BL VNCl2 by ML-r2SCAN+rVV10 (remark: this method failed a lab check) → work of adhesion (Wad) 0.188 J m-2
two-layer As2S3 (bulk space group 2) by ML-r2SCAN+rVV10 (remark: this method failed a lab check) → work of adhesion (Wad) 0.261 J m-2
bilayer Na2WS4 by ML-r2SCAN+rVV10 (remark: this method failed a lab check) → work of adhesion (Wad) 0.218 J m-2
bilayer Sb2AsS2 by ML-r2SCAN+rVV10 (remark: this method failed a lab check) → work of adhesion (Wad) 0.388 J m-2
bilayer NbNi2Te3 by ML-r2SCAN+rVV10 (remark: this method failed a lab check) → work of adhesion (Wad) 0.357 J m-2
bilayer FeI2 by ML-r2SCAN+rVV10 (remark: this method failed a lab check) → work of adhesion (Wad) 0.216 J m-2
bilayer NaP2O4(OH) by ML-r2SCAN+rVV10 (remark: this method failed a lab check) → work of adhesion (Wad) 0.274 J m-2
bilayer ZrI2 by ML-r2SCAN+rVV10 (remark: this method failed a lab check) → work of adhesion (Wad) 0.250 J m-2
bilayer Sb2Pd3Te5 by ML-r2SCAN+rVV10 (remark: this method failed a lab check) → work of adhesion (Wad) 0.553 J m-2
BL SnBr4O12 by ML-r2SCAN+rVV10 (remark: this method failed a lab check) → work of adhesion (Wad) 0.456 J m-2
BL ZnSeO3(H2O) by ML-r2SCAN+rVV10 (remark: this method failed a lab check) → work of adhesion (Wad) 0.267 J m-2
BL Nb3MoS8 by ML-r2SCAN+rVV10 (remark: this method failed a lab check) → work of adhesion (Wad) 0.376 J m-2